ML-r2SCAN+rVV10 gives the cubic K2PdCl6(111)/orthorhombic P(010) interface a dipole-induced potential shift at the interface of 0.98 eV. ML-r2SCAN meta-GGA gives MnPtSi2 (P21, no. 4) an elastic modulus c12 of 113 GPa. ML-r2SCAN+U and HSE06 gives Ca4NiO5 (C2/m, no. 12) a largest ωLO among the polar modes of 599 cm^-1. ML-r2SCAN+rVV10 predicts that La6AlAs2Te3 (I4/mcm, no. 140) has an imaginary part of the dielectric constant at a wavelength of 633 nm of 5.4. ML-r2SCAN+U predicts that the (110) surface plane of BaMn2Fe2O7 (C2/c, no. 15) has a predicted band gap energy at the crystal face of 1.07 eV. ML-r2SCAN meta-GGA gives Sr2Pd3ZnP2 (Immm) a volume-specific absorption cross-section σ_abs/V of a small sphere in H₂O (700–1350 nm) of 8.04 μm²/μm³. ML-r2SCAN meta-GGA predicts that ScGa2Pt2 (P4/mbm, no. 127) has a L* (CIELAB colour) of 76.3. ML-r2SCAN shifted to the HSE06 gap predicts that InGeF7 (P21, no. 4) has a νd of 76. ML-r2SCAN meta-GGA gives SrMg11Zn (C2/m, no. 12) a Debye temperature of 392 K. ML-r2SCAN+rVV10 gives Tl2B2S5 (Cmcm) a c-axis hole effective mass of 1.79 mₑ. ML-r2SCAN meta-GGA gives ZnInGaSnAs2P2 (P1, no. 1) a r2SCAN band gap without spin-orbit coupling of 0.87 eV. ML-r2SCAN meta-GGA gives Sr8In4Sb3Se4S2 (Cmcm, no. 63) a reflectance at 633 nm of 30.4 %. ML-r2SCAN shifted to the HSE06 gap predicts that Ba2CaReO6 (R-3) has a double refraction for 589 nm light of 0.39. ML-r2SCAN meta-GGA gives Y5Sc5Ga2As2Au2 (Cmmm, no. 65) a predicted electronic band gap Eg with SOC included of 0.00 eV. ML-r2SCAN meta-GGA predicts that the (010) surface plane of Ba3Ta2O2(PO4)4 (P-1, no. 2) has an offset of occupied surface levels above the VB edge of 0.258 eV. ML-r2SCAN meta-GGA predicts that La3Rh2Sn7 (Cmmm) has an imaginary part of the interband dielectric function at 3 eV of 14.2.